Estimates for ideal, clean interfaces

With estimated r²SCAN+rVV10, we obtain for Ni(001)/zinc blende-type BN(110) (remark: this method failed its lab check) an interfacial cleavage energy of 2.33 J/m^2. With estimated r²SCAN+rVV10, we obtain for P-421c Pd4S(100) on P-3m1 MgO2H2(0001) (remark: this method failed a lab check: work of separation) a work of separation (WoS) of 0.73 J/m^2. With estimated r²SCAN+rVV10, we obtain for C2/m Ni3Sn4(001) on Pm-3m SmRh(100) a work of separation (WoS) of 3.25 J/m^2. Calculations on Cd(0001) on Si-ended Ti3SiC2(0001) (312 MAX structure) with estimated r²SCAN+rVV10 (remark: this method has passed no lab check, and failed one on pairs that react) yield an interfacial cleavage energy of 1.45 J/m^2. Calculations on a cubic AcH2(110)/orthorhombic Sr2GeSe4(010) stack with estimated r²SCAN+rVV10 (remark: this method failed a lab check: work of separation) yield a work of separation (WoS) of 1.7 J/m^2. Calculations on a cubic NaH(100)/monoclinic LaNbO4(110) stack with estimated r²SCAN+rVV10 yield a work of separation (WoS) of 0.72 J/m^2. With estimated r²SCAN+rVV10, we obtain for an orthorhombic CaBr2(110)/rhombohedral BaSnF6(11-20) stack a work of separation (WoS) of 0.39 J/m^2. Calculations on a cubic ScPd3(110)/tetragonal AlInAs2(001) [zincblende (100)] stack with estimated r²SCAN+rVV10 (remark: this method failed a lab check: work of separation) yield a work of separation (WoS) of 2.33 J/m^2. With estimated r²SCAN+rVV10, we obtain for a cubic TmMg(110)/tetragonal BaMoO4(101) stack (remark: this method failed a lab check: work of separation) a work of separation (WoS) of 1.17 J/m^2. With estimated r²SCAN+rVV10, we obtain for P4/mmm NbIr(101) on Pm-3n V3Sb(110) a work of separation (WoS) of 4.99 J/m^2. Calculations on a hexagonal MoP(0001)/orthorhombic Co2Si(101) stack with estimated r²SCAN+rVV10 yield a work of separation (WoS) of 5.38 J/m^2. Calculations on a trigonal ZrTe2(0001)/cubic GaAs(111)B stack with estimated r²SCAN+rVV10 (remark: this method failed a lab check: work of separation) yield a work of separation (WoS) of 0.43 J/m^2. With estimated r²SCAN+rVV10, we obtain for CuPd(110)/GaN(11−20) (remark: this method failed its lab check) an interfacial cleavage energy of 2.02 J/m^2. With estimated r²SCAN+rVV10, we obtain for a tetragonal NbP(001)/tetragonal AgInSe2(110) stack (remark: this method failed a lab check: work of separation) a work of separation (WoS) of 2.42 J/m^2. With estimated r²SCAN+rVV10, we obtain for a cubic ScS(100)/cubic TbMg(110) stack a work of separation (WoS) of 1.42 J/m^2. With estimated r²SCAN+rVV10, we obtain for a cubic LuPd(110)/cubic Li2Te(110) stack (remark: this method failed a lab check: work of separation) a work of separation (WoS) of 1.12 J/m^2.